Within an ML model of a dielectric-dependent hybrid + SOC, SrZrO3/PbHfO3 on SrTiO3(001) (remark: this method failed a lab check) is found to have a VBO (SrZrO₃ − PbHfO₃) of -1.22 eV.

SrTiSiO₅ (C2/c, monoclinic) (at 300 K) was studied in ML-r²SCAN+U, where its isotopically pure κ_ph equals 3.6 W m⁻¹ K⁻¹.

TaNbSi2Sb2 (P4mm) was studied in ML-DFT-r2SCAN, where its intraband plasma frequency equals 2.32 eV.

Within ML-HSE06 + SOC, the interface of Hg₀.₀₆₂₅Zn₀.₇₅Cd₀.₁₈₇₅Se with In₀.₀₆₂₅Ga₀.₉₃₇₅As₀.₆₂₅Sb₀.₃₇₅, coherently strained to (001)-oriented GaAs (remark: this method failed a lab check) is found to have a CBO (In₀.₀₆₂₅Ga₀.₉₃₇₅As₀.₆₂₅Sb₀.₃₇₅ − Hg₀.₀₆₂₅Zn₀.₇₅Cd₀.₁₈₇₅Se) of 0.24 eV.

amorphous Sc75B25 oxynitride with 58% N was studied in ML-r²SCAN with HSE06's shift (remark: a learned potential made the glass; this method failed a lab check), where its predicted Tauc gap equals 3.44 eV.

Ca₂SnBr₆ (P-31m, trigonal) was studied in ML-r²SCAN+rVV10, where its conduction-band effective mass equals 1.05 m₀.

Within ML-r²SCAN+rVV10, bilayer ThTe2I2 (remark: this method failed a lab check) is found to have a work of adhesion of 0.214 J/m².

Within ML-r²SCAN+rVV10 with HSE06 band edges, the baryte-structured BaSO₄(100)–CuAu(101) interface is found to have an n-type Schottky barrier height of 3.63 eV.

Pr2Ti3O8F2 (Pbcn) was studied in ML-DFT-r2SCAN, where its bulk modulus equals 143 GPa.

Within ML-r²SCAN+rVV10, silicon boron aluminum oxynitride glass (B/(Si+B+Al) = 0.34, Al/(Si+B+Al) = 0.29, N/(N+O) = 0.38) (remark: a learned potential made the glass) is found to have an E_form of -2.12 eV/atom.

Within ML-DFT-r2SCAN, CaYAg3Bi3Ir2 (P21/m) is found to have an intraband plasma frequency of 3.22 eV.

A neutral Ge vacancy in GeCe9O20 (C2/m) (Ge-rich) was studied in ML-DFT-r2SCAN, where its defect formation energy equals 8.23 eV.

Within ML-DFT-HSE06, NiTeO3 (R-3) is found to have an ε_inf of 4.09.

Within ML-r²SCAN+rVV10 with HSE06 band edges, monolayer Sb2Te3 on Re(0001) (remark: this method failed a lab check) is found to have an n-type Schottky barrier height of -0.36 eV.

Within ML-r²SCAN+rVV10 with HSE06 band edges, monolayer SnO on PtTe2 (remark: this method failed a lab check) is found to have an n-type Schottky barrier height of 2.05 eV.

The (011) surface of H18C26BrClO4 (P-1) was studied in ML-DFT-r2SCAN, where its ionization energy equals 5.57 eV.

Within ML-r²SCAN+rVV10, Mn₂TeSnS₆ (P1, triclinic) is found to have a predicted electronic band gap of 0.06 eV.

A neutral Zr vacancy in ScZr2N (P63/mmc) (Zr-rich) was studied in ML-DFT-r2SCAN, where its defect formation energy equals 3.13 eV.

Within ML-r²SCAN+rVV10, the MnP-structured NiSi(111)–Ni(111) interface (remark: this method failed a lab check) is found to have an interfacial work of separation of 3.93 J/m².

Within ML-r²SCAN+rVV10, the (010) surface of Cd2As2P4S3 (P21/c) is found to have an ionization energy of 5.49 eV.

Within ML-r²SCAN with HSE06 band edges, Al on Te's site in Al6TeO12 (R-3) (in the growth that favours it most) (remark: further charges may be stable) is found to have a formation energy with the Fermi level at midgap of 3.62 eV.

BaSbAsO6 (P212121) was studied in ML-DFT-r2SCAN, where its mean linear CTE at 300 K equals 6.7 ppm/°C.

Within ML-r²SCAN with HSE06's shift, amorphous Cu67Si26Al7 oxide (remark: a learned potential made the glass; this method failed a lab check) is found to have a predicted Tauc gap of 3.76 eV.

Sb and Sr on each other's sites in SrSbI5 (Pbcm) (charge: 0) was studied in ML-DFT-r2SCAN, where its swap energy ΔE_swap for two nearby atoms equals 0.62 eV.